Neural-network predictions for possibly hypothetical materials (not simulated directly)

ML-r2SCAN shifted to the HSE06 gap predicts that Rb2Zr(AsO4)2 (P-1) has a V-number of 47.5.
ML-r2SCAN+rVV10 shifted to the HSE06 gap gives C4H4FN3O (P21/c) a V-number of 22.3.
ML-r2SCAN+rVV10 shifted to the HSE06 gap predicts that C14H14O5 (P-1) has a V-number of 16.8.
ML-r2SCAN+U shifted to the HSE06 gap predicts that LiNiAgBr4 (P-1) has a V-number of 16.8.
ML-r2SCAN shifted to the HSE06 gap predicts that Sr2GeF8 (C2/m) has a V-number of 106.
ML-r2SCAN+rVV10 shifted to the HSE06 gap predicts that K3YCl6 (C2/c) has a V-number of 44.6.
ML-r2SCAN+rVV10 shifted to the HSE06 gap predicts that LiGa(IO3)4 (P-1) has a V-number of 26.7.
ML-r2SCAN shifted to the HSE06 gap gives RbLa(NH2)4 (I-42d) a V-number of 32.1.
ML-r2SCAN shifted to the HSE06 gap gives Ca2AlBiO5 (Cmc21) a V-number of 23.3.
ML-r2SCAN+rVV10 shifted to the HSE06 gap gives B10H12IIr3O6S (P21/m) a V-number of 11.7.
ML-r2SCAN shifted to the HSE06 gap gives BaZnOS (P63mc) a V-number of 19.1.
ML-r2SCAN+rVV10 shifted to the HSE06 gap gives N16H20S2 (C2221) a V-number of 43.0.
ML-r2SCAN+U shifted to the HSE06 gap gives Rb2MnPa3O12 (R-3m) a V-number of 8.7.
ML-r2SCAN+U shifted to the HSE06 gap gives SrScCuGaO5 (P4mm) a V-number of 16.6.
ML-r2SCAN shifted to the HSE06 gap predicts that sodium cyanide (R3m) has a V-number of 47.4.
ML-r2SCAN+U shifted to the HSE06 gap gives Ca3Fe2Ge4O14 (Pnna) a V-number of 32.3.